Estimates, from a fitted model

One useful number: Ir₀.₈₅₅₄Rh₀.₀₅₄₆Se₂ has an ML-estimated electron affinity of 5.33 electronvolts.

One useful number: WMgGa₂Cu₂ has an ML-estimated polycrystalline bulk modulus of 113 gigapascals.

One useful number: Ga₀.₈Sb₁.₂Se₀.₀₀₃ has an ML-estimated thermal conductivity k of 0.0276 W/(cm K).

One useful number: NiMn₂ has an ML-estimated atomic volume of 12.73 Å³.